Approximate values from a learned model for known or invented materials (not calculations)

orthorhombic Y6Mg5V2O18 (yttrium magnesium vanadium oxide) in Immm, orthorhombic, neutral point defect v_O, O-rich; ML-DFT (r2SCAN); formation energy 5.03 eV
tetragonal Ba7SrGe8O24 in I4mm, tetragonal, neutral point defect V_Ba, Ba-rich; ML-DFT (r2SCAN); formation energy 9.75 eV
triclinic RbTmHfSe4 (rubidium thulium hafnium selenide) in P-1, triclinic, neutral point defect V_Se, Se-rich; ML-r2SCAN+rVV10; formation energy 4.38 eV
rhombohedral ordered Hf0.5Zr0.5N in R-3m, rhombohedral, neutral point defect V_N, N-rich; ML-DFT (r2SCAN); formation energy 3.62 eV
orthorhombic BaMg2Si2O7 in Cmcm, orthorhombic, neutral point defect V_Ba, Ba-rich; ML-DFT (r2SCAN); formation energy 11.58 eV
hexagonal MgPd3B2 (magnesium palladium boride) in P6422, hexagonal, neutral point defect V_Mg, Mg-rich; ML-DFT (r2SCAN); formation energy 2.09 eV
hexagonal SbSi2Te2 in P63/mmc, hexagonal, neutral point defect V_Te, Te-rich; ML-r2SCAN+rVV10; formation energy 1.58 eV
monoclinic Y2Mn17C2 (yttrium manganese carbide) in C2/m, monoclinic, neutral point defect V_C, C-rich; ML-DFT (r2SCAN); formation energy 1.46 eV
orthorhombic Y-V-Zn compound YVZn4 in Pbam, orthorhombic, neutral point defect v_Y, Y-rich; ML-DFT (r2SCAN); formation energy 3.47 eV
Y4N5 in I4/m, neutral Y vacancy, Y-rich; ML-DFT (r2SCAN); formation energy 7.34 eV
tetragonal Nb2Hg5Sb3F30 in P42/mcm, tetragonal, neutral point defect V_F, F-rich; ML-r2SCAN+rVV10; formation energy 2.85 eV
LaAsO4 in I41/amd, neutral O vacancy, O-rich; ML-hybrid DFT (HSE06); formation energy 2.83 eV
Ba12Al2Co4O21 in P21/c, neutral O vacancy, O-rich; ML-DFT (r2SCAN); formation energy 2.80 eV
InGaSeS in I212121, neutral In vacancy, In-rich; ML-DFT (r2SCAN); formation energy 1.31 eV
rhombohedral Ba-Pd-Ga compound Ba3Pd7Ga2 in R-3m, rhombohedral, neutral point defect V_Ga, Ga-rich; ML-DFT (r2SCAN); formation energy 1.76 eV
monoclinic GdLuO2(O2) in Cm, monoclinic, neutral point defect V_O, O-rich; ML-DFT (r2SCAN); formation energy 1.74 eV
monoclinic MgIn2SiO6 in P21/c, monoclinic, neutral point defect V_Si, Si-rich; ML-DFT (r2SCAN); formation energy 13.58 eV
monoclinic Rb3Ac2CuO4 (rubidium actinium copper oxide) in P21/m, monoclinic, neutral point defect V_O, O-rich; ML-DFT (r2SCAN); formation energy 6.25 eV
tetragonal Li5AuB6C6 in I-4, tetragonal, neutral point defect V_Li, Li-rich; ML-DFT (r2SCAN); formation energy 1.40 eV
trigonal PdIrSbO6 in P-31c, trigonal, neutral point defect V_O, O-rich; ML-DFT (r2SCAN); formation energy 2.83 eV
monoclinic Fe2Co3Ge (iron cobalt germanide) in C2/m, monoclinic, neutral point defect V_Ge, Ge-rich; ML-DFT (r2SCAN); formation energy 1.99 eV
triclinic NaTiSi2O6 in P-1, triclinic, neutral point defect V_O, O-rich; ML-r2SCAN+U; formation energy 5.96 eV
orthorhombic Na2PtTeSe4 in Pmn21, orthorhombic, neutral point defect V_Se, Se-rich; ML-r2SCAN+rVV10; formation energy 1.03 eV
AgInSiSe4 in I-4, neutral Se vacancy, Se-rich; ML-DFT (r2SCAN); formation energy 2.15 eV